formula, symmetry, theory, stiffness coefficient c66 [GPa]
monoclinic SiH₂ClF, P2₁, ML-r²SCAN+rVV10, 4.4
orthorhombic CaRh₂Ga₅, Immm, ML-DFT (r2SCAN), 39.0